# Learned estimates of DFT results for possibly hypothetical materials (not calculations)

We ran ML-r2SCAN with HSE06 band edges on a F-on-S substitution (FS) in Cu2HgIn2S5 (Cm, No. 8) (remark: further charges may be stable) and found that its trap level E_t − E_v (0/1-) is 0.70 eV.
We ran ML-DD-RSH-CAM on a N-on-O substitution (NO) in B4BaBi2O10 (P21/c, No. 14) (remark: further charges may be stable) and found that its trap level E_t − E_v (0/1-) is 2.59 eV.
When an O-on-S substitution (OS) in BCu2GaS4 (I-4, No. 82) is calculated with ML-hybrid DFT (HSE06) (remark: further charges may be stable), the trap level E_t − E_v (0/1-) is 2.26 eV.
We ran ML-r2SCAN with HSE06 band edges on N on S's site in SrGaAlS4 (P4/nbm) (remark: further charges may be stable) and found that its trap level E_t − E_v (0/1-) is 1.46 eV.